Learned estimates of DFT results for real and hypothetical materials (not simulated directly).

Formula & Symmetry & System & Functional & Remark & Result \\
\hline
KH$_{18}$C$_{18}$N$_{3}$O$_{4}$ & P$\bar{1}$ & $\mathrm{N_{C}}$ center & ML-r2SCAN with HSE06 band edges & further charges may be stable & (+1/0) level relative to the valence band maximum 1.04 eV \\
InNb$_{3}$O$_{6}$ & Immm & - & ML-r²SCAN & - & shear modulus μ 52 GPa \\
B$_{2}$Mn$_{2}$O$_{7}$ & Fd$\bar{3}$m & boron diffusion via vacancies, ion charge: 3, path: the easiest & ML-r2SCAN+U on a learned potential's paths & - & migration barrier 2.44 eV \\
GaAsO$_{4}$ (gallium arsenate) & P3$_{1}$21 & $\mathrm{H_{i}}$ center & ML-DD-RSH-CAM & further charges may be stable & (0/-1) level relative to the valence band maximum 6.76 eV \\
Rb$_{3}$S$_{3}$TeV & Pnma & - & ML-r2SCAN+rVV10 & - & incompressibility 18.0 GPa \\
As$_{2}$Ca$_{2}$MgSeZn & R3m & $\mathrm{In_{Mg}}$ center & ML-DD-RSH-CAM & further charges may be stable & (+1/0) level relative to the valence band maximum 1.83 eV \\
CuFeLiS$_{4}$Sn & Pc & Cu–S antisite pair, charge: 0 & ML-r²SCAN & - & site-exchange energy for two neighboring atoms 2.66 eV \\
Bi(0001)/Cu$_{3}$AsS$_{4}$(010) interface & - & - & ML-r2SCAN+rVV10 with HSE06 band edges & this method failed a lab check & n-type Schottky barrier height 0.21 eV \\
Au$_{3}$Po$_{3}$ScU & Amm2 & (2 1 1) slab & ML-r²SCAN & - & vacuum work function 4.20 eV \\
glassy silicon boron lanthanum zirconium oxynitride (B/(Si+B+La+Zr) = 0.27, La/(Si+B+La+Zr) = 0.23, Zr/(Si+B+La+Zr) = 0.03, N/(N+O) = 0.4) & - & - & ML-r2SCAN with HSE06's shift & a learned potential made the glass; this method failed a lab check & predicted Tauc gap energy E$_{T}$ 4.45 eV \\
Ge$_{4}$H$_{12}$NiSi$_{3}$ & P$\bar{1}$ & - & ML-HSE06 with spin-orbit coupling & - & predicted E$_{gap}$ 1.84 eV \\
AsBS$_{2}$ & Pna2$_{1}$ & - & ML-r²SCAN & - & formation energy -0.25 eV/atom \\
interface between Nb$_{2}$AlC and Ge(001) & - & - & ML-r2SCAN with HSE06 band edges & this method failed a lab check & n-type Schottky barrier height 0.45 eV \\
amorphous Si23Te36Se41 & - & - & ML-r2SCAN with HSE06's shift & a learned potential made the glass; this method failed a lab check & predicted Tauc gap energy E$_{T}$ 1.20 eV \\
K5NbO4F2 & Amm2 & - & ML-HSE06 & - & predicted E$_{gap}$ 5.42 eV \\
FeAs$_{2}$(010) with a V$_{3}$Sn(100) overlayer & - & - & ML-r2SCAN+rVV10 & this method failed a lab check & ideal work of separation 2.97 J/m2 \\
Mg$_{3}$O$_{5}$Sn & C2/m & - & ML-HSE06 & - & predicted E$_{gap}$ 4.50 eV \\
layered perovskite F$_{4}$K$_{2}$Mg & - & (1 0 3) slab & ML-r²SCAN & - & E$_{surf}$ 0.55 J/m2 \\
Hf4ZnGa & I422 & - & ML-r²SCAN & - & shear modulus μ 63 GPa \\
Be4WCN6 & P21 & - & ML-GW (G0W0 from r2SCAN) & - & predicted E$_{gap}$ 4.02 eV \\
amorphous Zr57W28Sn12Ti3 oxide & - & - & ML-r²SCAN & a learned potential made the glass & static relative permittivity 17.5 \\
glassy Sn$_{0.66}$In$_{0.28}$Si$_{0.06}$O$_{1.86}$ & - & - & ML-r²SCAN & a learned potential made the glass & static relative permittivity 14.5 \\
Ta2AlC on InGaP2(110) & - & - & ML-r²SCAN & - & specific interfacial energy 0.48 J/m2 \\
Zn$_{2}$SiO$_{4}$ (zinc silicate) & Pbca & $\mathrm{Mg_{Si}}$ center & an ML model of the study of a defect (r2SCAN, against HSE06's band edges, with one trapped carrier's self-interaction removed) & further charges may be stable & ΔH$_{f}$ of the defect at E$_{F}$ = E$_{VBM}$ + E$_{g}$/2 in its most favorable growth limit 3.82 eV \\
Ge$_{6}$Mn$_{7}$Zr$_{4}$ & Im$\bar{3}$m & - & ML-r²SCAN & - & incompressibility 102 GPa \\
TiZnAl17As19 & P1 & (111) surface & ML-r2SCAN+rVV10 & - & E$_{surf}$ 1.03 J/m2 \\
glassy Zr$_{0.45}$Ti$_{0.42}$Nb$_{0.13}$O$_{2.065}$ & - & - & ML-r²SCAN & a learned potential made the glass & static relative permittivity 26.1 \\
Ag7CdGa7FeTe4S12 & P1 & - & ML-HSE06 & - & predicted E$_{gap}$ 1.86 eV \\
BaGa$_{11}$ & I4$_{1}$/amd & (1 1 0) slab & ML-r²SCAN & - & vacuum work function 3.74 eV \\
melt-quenched amorphous Fe$_{0.61}$Si$_{0.18}$B$_{0.21}$ & - & - & ML-r²SCAN & a learned potential made the glass; the modulus is about 15% above a fully relaxed glass's & Young's modulus E 188 GPa \\
Zr7Au2O4 & P21 & (100) surface & ML-r²SCAN & - & vacuum work function 3.54 eV \\
a-SiO$_{2}$/a-HfO$_{2}$ heterostructure with a ternary oxide interlayer of 50 cation% La and 50 cation% Sr & - & - & ML-r²SCAN & a learned potential made the glass; this method failed a lab check; the HfO2 is largely crystalline & threshold-voltage change (ΔV$_{TH}$) -0.957 V \\